Estimates from a network trained on simulations (not simulated directly):

1. BaCa2MnPHF4 in R3m: ML-hybrid DFT (HSE06) estimated E_gap 2.44 eV
2. C13H13ClN2Ti3 in C2/c: ML-hybrid DFT (HSE06) estimated E_gap 2.60 eV
3. LiAgMnI4 in I-4: ML-hybrid DFT (HSE06) estimated E_gap 3.88 eV
4. LaY(PO4)2 in P-3: ML-hybrid DFT (HSE06) estimated E_gap 6.89 eV
5. Sr2BeGe2O7 in P-421m: ML-DD-RSH-CAM with spin-orbit coupling estimated E_gap 7.88 eV
6. Cd4ZnSe5 in R3m: ML-DD-r²SCANH with spin-orbit coupling estimated E_gap 1.78 eV
7. Sr2GaSnP in P21/m: ML-HSE06 with spin-orbit coupling estimated E_gap 0.19 eV
8. CsSmZnTe3 in Cmcm: ML-hybrid DFT (HSE06) (remark: 4f levels left out) estimated E_gap 2.02 eV